Predictions of a model fitted to DFT (not calculations).

Formula, Method, Remark, Electron barrier [eV]
6H-SiC(0001)/Ca2N interface, ML-r2SCAN with HSE06 band edges, this method failed a lab check, 1.08
Si(001)/Nb2AlC interface, ML-r2SCAN with HSE06 band edges, this method failed a lab check, 0.29